Estimates, from a fitted model

# ML-estimated volume per atom [Å^3]; ML-estimated θ_D [K]
Mn2GeH6Br4O6 15.3 243
Rb2AgSb 37 133
TlHoH2S2O9 13.0 280
Ca3CuGaO6 12.4 466
Ba5Ho8Ni4O21 13.9 355
CsCuNiF5 15.7 250
RbH2C3NO3 12.7 251
ErCuS2Br 22 216
IrGaS4 18.2 310
PrFe2 17.7 241
Sr9Fe5Br9S12 25 230
Ho2MnAs2 22 276
GdAsS 21 319
MnGa2MoF12 13.0 349
Hf6Te2S 21 243
Pb3Tb2O5Cl2 19.1 210
Sb2BiC4O4F12 (Pna21) 15.4 193
H13MoN5I2O2 12.4 213
Pr3Ga4Ni29B10 (P4/nmm) 11.1 409
Rb2HfMo3O12 17.7 249
Li2HS2NO6 11.9 370
PrHO2 12.4 354
Zn3As2.8P1.2H20C4N2O12 9.8 321
LaCd3Ir4O12 (Im-3) 12.0 343